Surrogate-model predictions

| Compound | Symmetry | System | Theory | Binding energy Eb (EF at midgap, positive if bound) [eV] |
|---|---|---|---|---|
| beta-Si3N4 | P63/m | As on N's site next to Be on Si's site | ML-predicted HSE06 hybrid DFT | 0.73 |